Learned estimates of DFT results (not simulated directly):

trigonal GeO6TiW (P-31c) by ML-r²SCAN+U -> electron mass parallel to the c-axis 2.72 m_e
Co3TeO8 (P63mc) by ML-r²SCAN+U -> electron mass parallel to the c-axis 17.0 m_e
tetragonal O5PbSr4 (I4) by ML-DFT (r2SCAN) -> electron mass parallel to the c-axis 0.65 m_e
orthorhombic S7SbSc3 (Cmcm) by ML-DFT (r2SCAN) -> electron mass parallel to the c-axis 0.55 m_e